Estimated by a model fitted to DFT

Compound, Method, Work of separation [J/m²]
Cmcm ZrSi(010) on P-6m2 TaN(11-20), estimated r2SCAN+rVV10, 3.17
cubic GaAs(111)B/rhombohedral NaTmS2(0001) stack, estimated r2SCAN+rVV10, 0.88